NiAg4 [I4/mmm, tetragonal]; ML-DFT (r2SCAN); density: 10.3 g/cc
Ba2Zn3As2O2 [I4/mmm, tetragonal]; ML-DFT (r2SCAN); m*_pol (electron): 0.256 mₑ